Estimates, from a fitted model

Columns: ML-estimated melting point [K]; ML-estimated polycrystalline bulk modulus [gigapascals]; ML-estimated modulus of elasticity [GPa]; ML-estimated shear modulus [GPa]
TlGdS₂ 1600 47 63 25
Ge2H2O3 500 18 31.9 13
Y₅S₃ 2100 80 105 41
PbBr₄ (plumbic bromide) 390 11 12.8 4.9
Rb3ErCl6 1100 17 20.7 8
Be₄Li₄Si₃H₁₂N₁₂ 990 54 102 42
P42/mnm Sc2WO6 2300 190 243 90
Pb₂Mn₃Se₂ 1100 42 48.8 19
Dy₂Se₃ (dysprosium sesquiselenide) 1900 71 83 33
Rh₈Tm₂₆As₉ 1700 80 93 35
As₂Rh₃SSe 1300 130 142 55
ordered AlAs₀.₈₇₅Sb₀.₁₂₅ (F-43m) 1700 73 100 41
LuBr₃ (lutetium tribromide) 1200 18 24.0 9
Se₃Y 1300 49 63 25
Dy26Co8Sn9 1400 63 88 34
PtFeB 1400 230 205 77